Estimated by a model fitted to DFT

We ran ML-estimated r²SCAN+rVV10 on hafnium oxide (010) (Pbca) covered by BiGaO3(100) (Pcca) and found that its separation work is 2.15 J/m^2.
When niobium arsenide (103) (I41md) covered by BaNb7O9(001) (P4/mmm) is calculated with ML-estimated r²SCAN+rVV10, the separation work is 1.09 J/m^2.
We ran ML-estimated r²SCAN+rVV10 on Cmcm YGe3(010) on I4/mcm Ta2B(001) and found that its separation work is 4.33 J/m^2.
When lanthanum aluminate (11-20) (R-3c) covered by gadolinium scandate (100) (Pnma) is calculated with ML-estimated r²SCAN+rVV10, the separation work is 3.48 J/m^2.
When NdCd(110) (Pm-3m) covered by HfMo2(111) (Fd-3m) is calculated with ML-estimated r²SCAN+rVV10, the separation work is 3.22 J/m^2.
When Ag(111) on BN(0001) (layered boron nitride structure) is calculated with ML-estimated r²SCAN+rVV10 (remark: this method failed its lab check), the ideal work of separation (W_sep) is 0.45 J/m^2.
We ran ML-estimated r²SCAN+rVV10 on dinickel silicide (101) (Pnma) covered by LuPd(110) (Pm-3m) and found that its separation work is 3.36 J/m^2.
When tantalum nitride (10-11) (P-6m2) covered by HoHg(100) (Pm-3m) is calculated with ML-estimated r²SCAN+rVV10, the separation work is 3.63 J/m^2.
We ran ML-estimated r²SCAN+rVV10 on cobalt(10-10) (P63/mmc) covered by LaRh2(111) (Fd-3m) and found that its separation work is 2.81 J/m^2.
When Im-3m Mo(100) on P4/mmm NbRu(101) is calculated with ML-estimated r²SCAN+rVV10, the separation work is 4.91 J/m^2.
When silver pertechnetate (001) (I41/a) covered by YCu5(10-10) (P6/mmm) is calculated with ML-estimated r²SCAN+rVV10 (remark: this method failed a lab check: work of separation), the separation work is 3.25 J/m^2.
When potassium tetrachloroplatinate (001) (P4/mmm) covered by barium telluride (100) (Fm-3m) is calculated with ML-estimated r²SCAN+rVV10, the separation work is 0.18 J/m^2.
When P21/m NbSe3(001) on P4/nmm ZrSiSe(001) is calculated with ML-estimated r²SCAN+rVV10, the separation work is 0.31 J/m^2.
When Zr3GeO8(001) (I-42m) covered by magnesium silicon nitride (010) (Pna21) is calculated with ML-estimated r²SCAN+rVV10, the separation work is 2.94 J/m^2.
We ran ML-estimated r²SCAN+rVV10 on Mg2NF(001) (I41/amd) covered by titanium diselenide (0001) (P-3m1) (remark: this method failed a lab check: work of separation) and found that its separation work is 0.57 J/m^2.
We ran ML-estimated r²SCAN+rVV10 on KPrS2(0001) (R-3m) covered by LiTl(111) (Pm-3m) (remark: this method failed a lab check: work of separation) and found that its separation work is 0.41 J/m^2.
When antimony selenide (100) (Pnma) covered by calcium zirconate (100) (Pnma) is calculated with ML-estimated r²SCAN+rVV10, the separation work is 0.59 J/m^2.
We ran ML-estimated r²SCAN+rVV10 on lanthanum oxychloride (001) (P4/nmm) covered by aluminum(100) (Fm-3m) (remark: this method failed a lab check: work of separation) and found that its separation work is 0.31 J/m^2.
When scandium tantalate (110) (P2/c) covered by divanadium carbide (110) (Pbcn) is calculated with ML-estimated r²SCAN+rVV10 (remark: this method failed a lab check: work of separation), the separation work is 3.13 J/m^2.
We ran ML-estimated r²SCAN+rVV10 on rubidium bromide (100) (Fm-3m) covered by LiPb(10-11) (R-3m) (remark: this method failed a lab check: work of separation) and found that its separation work is 0.3 J/m^2.
We ran ML-estimated r²SCAN+rVV10 on ZrIr3(111) (Pm-3m) covered by rhenium(0001) (P63/mmc) and found that its separation work is 6.16 J/m^2.
When zirconium silicon selenide (001) (P4/nmm) covered by yttrium dodecaboride (110) (Fm-3m) is calculated with ML-estimated r²SCAN+rVV10, the separation work is 0.9 J/m^2.
When silver chloride (110) (Fm-3m) covered by MgPd(100) (Pm-3m) is calculated with ML-estimated r²SCAN+rVV10 (remark: this method failed a lab check: work of separation), the separation work is 1.76 J/m^2.
When Bi2Te2S(0001) (R-3m) covered by SrAgP(0001) (P63/mmc) is calculated with ML-estimated r²SCAN+rVV10, the separation work is 0.9 J/m^2.